Estimates for ideal, clean interfaces

Fm$\bar{3}$m BaSe (100) with a Fm$\bar{3}$m MgO (100) overlayer; ML-predicted r²SCAN+rVV10; W$_{sep}$: 0.42 J m-2
P$\bar{3}$1m CdAs$_{2}$O$_{6}$ (10$\bar{1}$1) with a Pn$\bar{3}$m Ag$_{2}$O (110) overlayer; ML-predicted r²SCAN+rVV10; W$_{sep}$: 1.19 J m-2
Pm$\bar{3}$m ScPt (110) with a R$\bar{3}$m Ti$_{5}$Al$_{2}$C$_{3}$ (0001) overlayer; ML-predicted r²SCAN+rVV10; W$_{sep}$: 3.42 J m-2
Pm-3m ThRh3(100) on Pnma ThSe2(100); ML-predicted r²SCAN+rVV10 (remark: this method failed a lab check: work of separation); W$_{sep}$: 2.57 J m-2
R$\bar{3}$c InF$_{3}$ (11$\bar{2}$0) with a Pnma Co$_{2}$Si (001) overlayer; ML-predicted r²SCAN+rVV10 (remark: this method failed a lab check: work of separation); W$_{sep}$: 1.4 J m-2
Ga(010) on CoSi(110) (FeSi structure); ML-predicted r²SCAN+rVV10 (remark: this method has passed no lab check, and failed one on pairs that react); W$_{sep}$: 2.17 J m-2
F$\bar{4}$3m InP (110) with a Pmc2$_{1}$ ScAlN$_{2}$ (110) [wurtzite (10-10)] overlayer; ML-predicted r²SCAN+rVV10; W$_{sep}$: 1.09 J m-2
Ca-terminated orthorhombic perovskite-type CaZrO$_{3}$ (010)/Ru (0001) interface; ML-predicted r²SCAN+rVV10 (remark: this method failed a lab check: a work of adhesion's change between two substrates); W$_{sep}$: 1.23 J m-2
P6$_{3}$/mmc Ta$_{2}$AlC (0001) with an Im$\bar{3}$m Fe (110) overlayer; ML-predicted r²SCAN+rVV10; W$_{sep}$: 5.31 J m-2
Fddd TiSi$_{2}$ (001) with a Pm$\bar{3}$m Pd$_{3}$Sn (111) overlayer; ML-predicted r²SCAN+rVV10; W$_{sep}$: 3.22 J m-2
I$\bar{4}$2d ZnGeP$_{2}$ (100) with a Fm$\bar{3}$m Pd (100) overlayer; ML-predicted r²SCAN+rVV10 (remark: this method failed a lab check: work of separation); W$_{sep}$: 3.12 J m-2
P21/m TaSe3(10-2) on P21/m Ta2Se3(10-1); ML-predicted r²SCAN+rVV10; W$_{sep}$: 0.45 J m-2
orthorhombic perovskite-type LaScO$_{3}$ (001)/Al (001) interface; ML-predicted r²SCAN+rVV10 (remark: this method failed a lab check: a work of adhesion's change between two substrates); W$_{sep}$: 1.53 J m-2
Immm Nb3B4(001) on P63/mmc V2AlC(0001); ML-predicted r²SCAN+rVV10; W$_{sep}$: 4.65 J m-2
C2/m BiSe2(10-1) on R-3m RbYS2(11-20); ML-predicted r²SCAN+rVV10; W$_{sep}$: 0.73 J m-2
Pnnm CaBr$_{2}$ (010) with an Im$\bar{3}$m Ra (110) overlayer; ML-predicted r²SCAN+rVV10 (remark: this method failed a lab check: work of separation); W$_{sep}$: 0.26 J m-2
P4/mmm Ba$_{2}$Nb$_{5}$O$_{9}$ (001) with an Im$\bar{3}$m Cs (100) overlayer; ML-predicted r²SCAN+rVV10; W$_{sep}$: 0.71 J m-2
R$\bar{3}$c Fe$_{2}$O$_{3}$ (01$\bar{1}$2) with an I4/mcm Ta$_{5}$Si$_{3}$ (101) overlayer; ML-predicted r²SCAN+rVV10 (remark: this method failed a lab check: work of separation); W$_{sep}$: 2.67 J m-2
P4/nmm BaHCl(101) on P-3m1 SrMg2As2(10-11); ML-predicted r²SCAN+rVV10; W$_{sep}$: 0.71 J m-2
I4$_{1}$md NbP (103) with an I4$_{1}$md NbAs (101) overlayer; ML-predicted r²SCAN+rVV10; W$_{sep}$: 2.21 J m-2
C2/m Pt3Si(110) on Pm-3m NbRh3(110); ML-predicted r²SCAN+rVV10; W$_{sep}$: 4.41 J m-2
P6$_{3}$/mmc MoTe$_{2}$ (0001) with a Fd$\bar{3}$m ScNi$_{2}$ (111) overlayer; ML-predicted r²SCAN+rVV10 (remark: this method failed a lab check: work of separation); W$_{sep}$: 1.38 J m-2
Pm$\bar{3}$m NbIr$_{3}$ (100) with a Fm$\bar{3}$m Pt (111) overlayer; ML-predicted r²SCAN+rVV10; W$_{sep}$: 5.67 J m-2
I4$_{1}$md TaP (001) with an I$\bar{4}$2m V$_{3}$S (110) overlayer; ML-predicted r²SCAN+rVV10; W$_{sep}$: 4.03 J m-2